Calculated results with some random noise added

approximate r2SCAN gives migration of interstitial potassium in Al2O3 [R-3c] (corundum, charge +1) a diffusion barrier (within the (0 0 1) plane) of 2.37 eV.
approximate r2SCAN predicts that H_int, q = +1 in 4H-SiC has a diffusion barrier (within the (0 0 1) plane) of 0.64 eV.
approximate HSE06 predicts that migration of interstitial Ag in La2O3 [P-3m1] (hexagonal, charge +1) has a long-range migration barrier (within the (0 0 1) plane) of 0.58 eV.
approximate r2SCAN predicts that the interstitial Au atom with charge +1 in Si3N4 (β-phase) has a diffusion barrier (along [0 0 1]) of 0.29 eV.
approximate r2SCAN predicts that migration of interstitial Co in CdTe [F-43m] (zinc-blende, charge +1, unpaired electrons: 2) (remark: The search reached its limit of time before it had tried every likely hop, so a lower path is likelier than usual) has a migration barrier (in all three dimensions) of 0.42 eV.
approximate r2SCAN gives interstitial Ni [+1] in cuprite Cu2O (unpaired electrons: 1) a migration barrier (in all three dimensions) of 0.87 eV.
approximate HSE06 gives Cl_O + V_O complex [+1] in Y3Al5O12 (garnet) (remark: At the highest saddle the closed shell isn't the lowest electronic state) a migration barrier (in all three dimensions) of 4.45 eV.
approximate HSE06 predicts that interstitial Ta atoms [+3] in rutile GeO2 has a long-range migration barrier (along [0 0 1]) of 3.06 eV.
approximate HSE06 gives vacancy-assisted P on As sites (with V_As), q = +1 in AlAs [F-43m] (zinc-blende) (remark: The lowest form's or the saddle's largest moves, in the smaller cell and then in HSE06, add up to over 0.8 Å, so HSE06's value is less sure) a migration enthalpy (in all three dimensions) of 2.58 eV.
approximate r2SCAN gives B on interstitial sites in TaC [Fm-3m] (rock-salt) a diffusion barrier (in all three dimensions) of 1.12 eV.
approximate r2SCAN gives diffusing P interstitials [+1] in Ge (diamond-cubic) a migration barrier (in all three dimensions) of 0.14 eV.
approximate r2SCAN gives Cu_int in charge state 0 in BN (hexagonal, unpaired electrons: 1) a migration barrier (within the (0 0 1) plane) of 0.01 eV.